Estimates, from a fitted model

Columns: ML-estimated Debye temperature [K]; ML-estimated thermal conductivity [W m⁻¹ K⁻¹]
Mn₀.₆₉Nb₀.₃₁ is 420 7.2
Hf₄Nb₃CuSi₄Sn is 380 12.7
Mg4Ag7As6 is 220 4.15
Sb₈BAu₄ is 170 4.86
Mo4Ho2Al3C3 (C2/c) is 410 19.9
Ni₄CdGd is 310 20.7
Ga₂YbCl₂ is 220 2.84
LuGePd (P63mc) is 260 13.3
Li₂InNb is 300 31.5
SiTePbSe (Fm-3m) is 150 0.70
YOI is 220 3.53
Nb₂Fe₁₀Ho is 390 11.5
MnS₀.₇Se₁.₃ is 280 2.41
ZrAs₂PdO₈ is 340 4.93
MgCe₃ is 150 5.5
Ti₃Al₀.₈Ga₀.₂ is 470 6.8
tetragonal Ir₄YB₄ (P4₂/nmc, #137) is 340 10.0
In₃Br is 140 15.1
Nb₂SB₀.₅C₀.₅ is 460 20.6
PtGa₅V is 290 13.2
LaSnO5 is 380 3.35
Cu₃N₂O₈ is 310 2.32
Re₃Ce₂Ge₅ is 270 2.72
FeGa₂.₇Al₀.₃ is 400 6.0
WCe₃B₇ is 460 7.3
TiGe₀.₁Si₁.₉ is 680 44.2
Na2Ge3Ir is 260 7.9
HoNi2Au is 280 25.9
Nb0.52Ir0.48B2 is 600 27.9
NiCaSe₂ is 260 2.04
Ba₂Sm₃S₃CF₁₁ is 280 0.99
FeAs₄S₇ is 250 1.78